# Output of a DFT surrogate (not simulated directly)

| Formula | Symmetry | System | Theory | Remark | Result |
|---|---|---|---|---|---|
| BaBr<sub>2</sub> | P-62m, #189 | 300 K | ML-r2SCAN+rVV10 | - | κ<sub>L</sub> (isotopically pure) 0.59 W/(m·K) |
| Ge/ZnCdS (Zn fraction 0.8125) heterojunction, coherently strained to (110)-oriented GaAs | - | - | ML-HSE06 with spin–orbit coupling | this method failed a lab check | valence-band offset (Ge minus Zn<sub>0.8125</sub>Cd<sub>0.1875</sub>S) 2.02 eV |
| Pb dissolved in Ir at 700 K | - | - | ML-DFT-r2SCAN | - | Gibbs energy of GB segregation -1.30 eV |
| amorphous Co50Ta19H31 at 3.210 g/cm³ | - | - | ML-r2SCAN+rVV10 | a learned potential made the glass | Young's modulus 366 GPa |
| Rb<sub>5</sub>Np<sub>9</sub>C<sub>6</sub>O<sub>33</sub> | Pm, #6 | - | ML-DFT-r2SCAN | - | average electron effective mass 16.0 mₑ |
| orthorhombic WP<sub>2</sub>(021)/orthorhombic Sb<sub>2</sub>Se<sub>3</sub>(101) Schottky contact | - | - | ML-r2SCAN+rVV10 with HSE06 band edges | this method failed a lab check | E<sub>c</sub> − E<sub>F</sub> at the interface 0.54 eV |
| β-Y1.25Ga0.75O3/β-Al1.5Ga0.5O3 on β-Al0.5Ga1.5O3(010) | - | - | an ML model of a dielectric-dependent hybrid with spin–orbit coupling | this method failed a lab check | valence-band offset (β-Y<sub>1.25</sub>Ga<sub>0.75</sub>O<sub>3</sub> minus β-Al<sub>1.5</sub>Ga<sub>0.5</sub>O<sub>3</sub>) 0.20 eV |
| BaZn<sub>2</sub>As<sub>2</sub> | Pnma, #62 | substitutional P on the As site, Δμ at the growth limit of lowest defect ΔH<sub>f</sub> | ML-r2SCAN with HSE06 band edges | further charges may be stable | energy of defect formation with the Fermi level at the gap centre 0.08 eV |